Values estimated by a neural network for known or invented materials (not calculations).

compound; symmetry; functional; result
intermetallic Sr2LaZr9Ag27; #12; ML-DFT (r2SCAN); least unscreened plasma energy over polarisations 2.0 eV
Ni9Ir3Pt8; P-3m1; ML-DFT (r2SCAN); vibrational free energy (1000 K) -404 meV/atom
S3Sr4Te; #65; ML-r2SCAN+rVV10; vibrational free energy (298 K) -34 meV/atom
Cd8Se7Te; #1; ML-r2SCAN+rVV10; elastic constant (C44) 14 GPa
strontium magnesium germanide SrMg6Ge2; #123; ML-DFT (r2SCAN); states at the Fermi level 0.29 per eV per atom
thallium strontium fluoride Tl2SrF4; #62; ML-DFT (r2SCAN); vibrational free energy (1000 K) -473 meV/atom
scandium iron germanide Sc5Fe2Ge; #140; ML-DFT (r2SCAN); reflectance (450 nm) 49 %
intermetallic RuRh5Zn4; #123; ML-DFT (r2SCAN); interband ε2 (3 eV) 13